Estimated by a model fitted to DFT

surrogate HSE06 gives the nearest-neighbour configuration of an interstitial C atom and a vacancy on the N sublattice in wurtzite GaN (space group P63mc) a complex binding energy, v_N(+1) + C_i(-1) → v_N–C_i(0) of 2.68 eV.
surrogate HSE06 predicts that the first-neighbour pair formed by Br on the O sublattice and a single Hf vacancy in polar orthorhombic HfO2 has a binding energy for Br_O(-1) + v_Hf(-4) → Br_O–v_Hf(-5) of 1.43 eV.